These calculated values have been blurred a little, so none is exact.

For the unrelaxed work of separation of 1L WSi2N4 on a Sc(0001) electrode, approximate r2SCAN+rVV10 yields 1.30 J/m².
In this work, the unrelaxed work of separation for a-HfO2 covered by crystalline W3VN4, with 2 interfacial O atoms per nm² (remark: a learned potential made the glass) at the approximate r2SCAN level is 3.59 J/m².
The entry for 1L WSe2 on a Hf(0001) electrode records the approximate r2SCAN+rVV10 unrelaxed work of separation as about 1.15 J/m².
Entry for a-ZrO2 covered by largely disordered Ca3Ir, with 4.5 interfacial O atoms per nm² (remark: a learned potential made the glass): approximate r2SCAN unrelaxed work of separation = 3.74 J/m².
For a system consisting of a-HfO2 covered by Rh3Ru (remark: a learned potential made the glass), the approximate r2SCAN unrelaxed work of separation is 1.6 J/m².
In this work, the unrelaxed work of separation for a-ZrO2 covered by Ca (remark: a learned potential made the glass) at the approximate r2SCAN level is 3.58 J/m².
Q: What is the approximate r2SCAN+rVV10 unrelaxed work of separation for 1L MoTe2 on a TiN(110) electrode? A: about 1.13 J/m².
For a-HfO2 covered by ReRu (remark: a learned potential made the glass), the unrelaxed work of separation at the approximate r2SCAN level of theory is 1.60 J/m².
The entry for largely disordered AgZr on amorphous ZrO2 with 4.5 O/nm² between them (remark: a learned potential made the glass) records the approximate r2SCAN unrelaxed work of separation as 4.21 J/m².
Q: What is the approximate r2SCAN unrelaxed work of separation for a-SiO2 covered by Ta3Pb (remark: a learned potential made the glass)? A: about 0.31 J/m².
Based on approximate r2SCAN+rVV10, the unrelaxed work of separation for 1L ZrSe3 on a Nb2CS2 electrode is estimated at 0.5 J/m².
For crystalline HfWC2 on amorphous Al2O3 with 7 O/nm² between them (remark: a learned potential made the glass), the approximate r2SCAN unrelaxed work of separation is 1.7 J/m².
The predicted unrelaxed work of separation for a-SiO2 covered by Nb3Rh (remark: a learned potential made the glass), using approximate r2SCAN, is 2.11 J/m².
